Estimates, from a fitted model

For each compound: ML-estimated bulk modulus [GPa]; ML-estimated enthalpy of formation [eV/atom]; ML-estimated Young's modulus [GPa]; ML-estimated Debye temperature [K]
MnFeSb = 73 -0.15 113 288
Ba2ZnTeO6 = 134 -2.36 149 382
AlSrLiP2 = 59 -1.06 99 420
SrNbAgIrO6 = 136 -2.00 118 325
TmAlO3 = 211 -3.77 306 602
BaIr12O6 = 254 -0.29 206 270
ZrGeO = 164 -2.05 222 471
Mg2Sb2H6C15O12 = 22.6 -0.74 32.7 314
V0.69Pt0.31 = 233 -0.38 245 378
AlCrSb3 = 67 -0.17 79 244
Zr0.372Ti0.558Se2 = 39.5 -1.30 55 224
SrZn2F6 = 69 -3.17 72 348
Zn2Mo3P = 202 -0.26 245 374
CdSnSb2 = 47.9 -0.05 48.3 197
PO3 = 23.3 -2.06 44.5 372
spinel titanium(IV) nitride = 244 -1.54 364 776
Ir4O5 = 271 -0.60 213 329
Fe2Ir2O7 = 252 -1.21 228 456
Na2Al3SbO8 = 86 -2.75 110 505
NaCF2 = 23.0 -1.98 28.3 324
KAlTe2 = 20.0 -0.96 30.1 172
Cr1.21Te1.4Cu0.6 = 47.5 -0.27 60 201
NiGeF6 (R-3) = 33.2 -2.53 82 419
Sc0.6V0.4 = 78 -0.01 73 309
NdPd0.8Mn1.2O4 = 151 -2.39 159 401
Ag6CoS4 (P6_3mc) = 61 -0.21 46.2 179
P6OsO12 = 33.1 -2.04 61 353
Mg0.75Mn0.25O = 161 -2.84 249 779
CeGa12 = 71 -0.23 91 274
CaTiCu3 = 77 -0.08 87 286
TaCrSiWO8 = 183 -2.66 251 516
Bi13Br6NO17Pb = 42.0 -1.19 48.1 181